Q: What does ML-r2SCAN+rVV10 give for glassy Si₃₇.₂Mg₃.₂O₂₃.₂N₃₆.₃ (remark: a learned potential made the glass)?
A: The Young's modulus is 183 GPa.